Calculated results with some random noise added

Within approximate HSE06, the nearest-neighbour configuration of an interstitial C atom and Sc at a site normally held by Si in 4H-SiC (remark: Sc_Si–C_i(+3) can rearrange into a lower defect; Sc_Si–C_i(+3) may not be converged) is found to have a pair binding energy at total charge +3 of 1.13 eV.
Within approximate HSE06, C occupying one Si site directly beside one C atom in place of a host Si atom in SiGe, ordered as zinc blende (the real alloy is random) (remark: C_Si–C_Si can rearrange into a lower defect; C_Si(0) can rearrange into a lower defect) is found to have a binding energy (positive if they attract) (C_Si(0) + C_Si(0) → C_Si–C_Si(0)) of -0.12 eV.